Estimated by a model fitted to DFT

According to estimated r²SCAN+rVV10, a Cmcm FeAl₆(100)/P4₂/nmc ZrO₂(100) stack (remark: this method failed a lab check: work of separation) has a work of separation of 2 J/m^2. According to estimated r²SCAN+rVV10, a P4/mmm MnAl(001)/Pm3̄m BaNbO₃(100) stack has a work of separation of 3.1 J/m^2.